Estimates for ideal, clean interfaces

crystal & functional & remark & separation work [J/m^2] \\
\hline
AlInP2 (112) [zincblende (110)] on a ZnAl2O4 (110) substrate & ML-predicted r²SCAN+rVV10 & - & 1.51 \\
VNi3 (001) on a CsCuO (100) substrate & ML-predicted r²SCAN+rVV10 & this method failed a lab check: work of separation & 1.95 \\
ZrTe (10-11) on a TaGe2 (10-11) substrate & ML-predicted r²SCAN+rVV10 & - & 2.49 \\
Cr5B3 (112) on a CuS (0001) substrate & ML-predicted r²SCAN+rVV10 & - & 3.51 \\